Properties predicted by machine learning for real and hypothetical materials (not first-principles results).

formula & symmetry & system & method & remark & result \\
\hline
PtSn(10-10)/CaO₂H₂(0001) & - & - & ML-r2SCAN+rVV10 & this method failed a lab check & ideal work of separation 0.35 J m⁻² \\
hexagonal CdSe(10-10)/La₂Hf₂O₇(110) interface & - & - & ML-r2SCAN+rVV10 with HSE06 band edges & - & VBM of CdSe relative to La₂Hf₂O₇ 1.59 eV \\
orthorhombic InSr₂SbTe₅ & Cmc2₁, #36 & - & ML-r2SCAN+rVV10 & - & bulk modulus 33.9 GPa \\
trigonal Np₂O₂Se & P-3m1, #164 & - & ML-DFT-r2SCAN & - & effective mass of a hole (m*h) 5.3 m_0 \\
tetragonal Ag₂Mg₄Sr & I4/mmm, #139 & - & ML-DFT-r2SCAN & - & estimated bandgap 0.00 eV \\
NaLiGd2O4 & Cccm & - & ML-DFT-r2SCAN & - & CBM effective mass 0.90 m_0 \\
monoclinic RuTi₂O₆(10-1) surface & P2₁/c, #14 & - & ML-r2SCAN+rVV10 & - & ionization potential (IP) 6.25 eV \\
ZnTe(110) contacted by TmTl(111) & - & - & ML-r2SCAN+rVV10 with HSE06 band edges & this method failed a lab check; 4f levels left out & n-SBH 0.93 eV \\
C7H9Cl3GaN & P-1 & - & ML-r2SCAN+rVV10 & - & CBM effective mass 7.4 m_0 \\
triclinic H₂₉C₁₆N₃O₄ & P-1, #2 & - & ML-TASK & - & estimated bandgap 4.56 eV \\
tetragonal CuRaSeF & I-4, #82 & Cu vacancy (V_Cu), in the growth that favours it most & ML-r2SCAN with HSE06 band edges & further charges may be stable & formation energy for EF in the middle of the band gap -0.63 eV \\
Mn5Zn3 & Cmmm & Mn migration by the vacancy mechanism, path: the easiest & ML-r2SCAN on a learned potential's paths & - & migration energy barrier 0.75 eV \\